ML estimates for materials that may not exist (not simulated directly).

| formula | symmetry | functional | remark | result |
|---|---|---|---|---|
| TiW2MnFe5Ga3 | I-4m2, tetragonal | ML-r2SCAN meta-GGA | - | density 10.4 g/cm³ |
| Ga0.76Zn0.19Pb0.05O1.38 glass | - | ML-r2SCAN+rVV10 | a learned potential made the glass | mean coordination of the cations 4.52 |
| PuNCl | P4/nmm, tetragonal | ML-r2SCAN+rVV10 | - | highest plasma frequency 0.73 eV |
| Ti6Al2NiPd7 | P4mm | ML-r2SCAN meta-GGA | - | mean interband ε2 from 800 to 2500 nm 37.7 |